Compound & Theory & Remark & Static relative permittivity \\
\hline
amorphous Fe43N57 at 2.359 g/cm³ & ML-r2SCAN & a learned potential made the glass & 16.5 \\
amorphous titanium tellurium niobium bismuth oxide (Ti$_{0.45}$Te$_{0.34}$Nb$_{0.13}$Bi$_{0.08}$O$_{2.025}$) & ML-r2SCAN & a learned potential made the glass & 26.2 \\